| crystal | symmetry | case | theory | remark | result |
|---|---|---|---|---|---|
| cubic BaCuHg | F-43m, no. 216 | - | ML-HSE06 | - | predicted VBM–CBM gap 0.00 eV |
| (100) triclinic SbSeF3 surface | P-1, no. 2 | from the bulk band edges | ML-r²SCAN+rVV10 | - | IP 7.37 eV |
| melt-quenched amorphous Ta-doped In2O3 (17 cation % Ta) | - | - | ML-r2SCAN | a learned potential made the glass | static k value 17.8 |
| trigonal La6Ga4Ag3Ge9Pt8 | P-3m1, no. 164 | - | ML-r2SCAN | - | plasma energy ħω_p 3.62 eV |
| (102) tetragonal Nd2Zr3N3 surface | P4/mmm, no. 123 | - | ML-PBEsol | - | vacuum work function 2.96 eV |
| (110) orthorhombic SnTe2 surface | Ibam, no. 72 | - | ML-r2SCAN | - | IP 5.48 eV |
| monoclinic KTeO4 | C2/m, no. 12 | at T = 300 K | ML-r²SCAN+U | - | isotopically pure lattice thermal conductivity 2.76 W/(m K) |
| Ti | P6/mmm | dilute Ag solute | ML-r2SCAN | - | impurity solution energy relative to its pure element 0.46 eV |